Within ML-DFT-r2SCAN, amorphous SiO2/HfO2 with an oxide layer of 50% Ag and 50% Yb (remark: a learned potential made the glass; this method failed a lab check; the HfO2 is largely crystalline) is found to have a Vth shift of -0.792 V.

Within ML-DFT-r2SCAN, Mg4RhPtSi2 (space group P-6m2, no. 187) is found to have an estimated VBM–CBM gap of 0.00 eV.

Within ML-r²SCAN+U, CsSn2InF8 (space group P-1) is found to have an electron effective mass m* of 0.95 m_0.

C8H4N4S2 (space group P-6m2, no. 187) was studied in ML-DFT-HSE06, where its estimated VBM–CBM gap equals 2.77 eV.

Within ML-DFT-r2SCAN, ZrO2 with a crystalline NbZrC2 overlayer (remark: a learned potential made the glass) is found to have an unrelaxed interfacial separation energy per unit area of 1.92 J/m².

Within ML-r²SCAN+rVV10, Fd-3m NdPt2(111) on Cmce P(010) (remark: this method failed a lab check) is found to have a work of separation per unit area of 2.12 J/m².

Within ML-r²SCANh, LaO(O3) (space group Pcca, no. 54) (remark: without LO-TO splitting) is found to have a maximum zone-center phonon frequency (no LO-TO splitting) of 1354 1/cm.

Within ML-DFT-HSE06, GeNb2O7 (space group P21/c, no. 14) is found to have an estimated VBM–CBM gap of 4.02 eV.

Within ML-r²SCAN+rVV10, Cmcm MgTi2O5(001) on Fm-3m HfO2(111) (remark: this method failed a lab check) is found to have a work of separation per unit area of 1.47 J/m².

CsLaFe4P4 (space group Imm2) was studied in ML-DFT-r2SCAN, where its estimated VBM–CBM gap equals 0.00 eV.

Within ML-r²SCAN+rVV10, amorphous Al77Ta13Ti10 oxide (remark: a learned potential made the glass) is found to have a Young modulus of 149 GPa.

Within ML-DFT-PBEsol, the (105) surface of Zn11P3Ge4Sb2Te10 (space group I-4m2) is found to have a surface energy γ of 0.49 J/m².